These calculated values have been blurred a little, so none is exact

| formula | symmetry | case | functional | remark | result |
|---|---|---|---|---|---|
| quartz (silica) | P3₂21 | complex formed by the O vacancy and a C atom occupying a Si lattice site | approximate HSE | some electrons of C_Si–v_O(-3) may be the host's own; C_Si–v_O(-3) may not be converged; some electrons of C_Si(-2) may be the host's own; the host may rearrange around C_Si(-2) | binding energy (positive if they attract) (Fermi level at the conduction band's bottom) 1.54 eV |
| wurtzite AlN | P63mc | O on N's site next to Si on Al's site | approximate HSE | - | binding energy (positive if they attract) (O_N(-1) + Si_Al(+1) → O_N–Si_Al(0)) 1.67 eV |
| cubic boron nitride (BN) | F4̄3m | complex formed by a Mg atom occupying a B lattice site and a C atom occupying a B lattice site | approximate HSE | - | transition level below conduction band (+1/0) 5.5 eV |
| silicon (Si) | - | Cl interstitial | approximate HSE | - | transition level below conduction band (+1/0) 0.04 eV |
| bromellite (beryllium oxide) | - | complex formed by the Be vacancy and a B atom occupying a Be lattice site | approximate HSE | - | transition level below conduction band (0/-1) 7.73 eV |
| monoclinic zirconia | P2₁/c | complex formed by the O vacancy and a Ta atom occupying a Zr lattice site | approximate HSE | - | transition level above valence band (0/-1) 4.68 eV |
| rhombohedral lanthanum aluminate | R3̄c | complex formed by the La vacancy and a Sr atom occupying a La lattice site | approximate HSE | - | binding energy (positive if they attract) (Sr_La(-1) + v_La(-3) → Sr_La–v_La(-4)) -0.51 eV |
| c-indium oxide | - | complex formed by interstitial O and a Si atom occupying an In lattice site | approximate HSE | - | transition level above valence band (+1/-1) 1.72 eV |